Machine-learning estimates, not calculations

ML-r2SCAN+rVV10 gives Li(110) on B-ended W2B(001) (CuAl2 structure) (remark: this method has passed no lab check, and failed one on pairs that react) a work of separation of 2.49 J/m². ML-r2SCAN+rVV10 gives P6/mmm TaB2(10-12) on P21/c Ba2Bi2O5(100) (remark: this method failed a lab check: work of separation) a work of separation of 1.94 J/m². ML-r2SCAN+rVV10 gives AgMg(110) bonded to ZrO2-terminated barium zirconate (001) (remark: this method failed a lab check: a work of adhesion's change between two substrates) a work of separation of 0.93 J/m². ML-r2SCAN+rVV10 predicts that Fm-3m Na2Se(111) on Cmcm BaZnOS(010) has a work of separation of 0.27 J/m².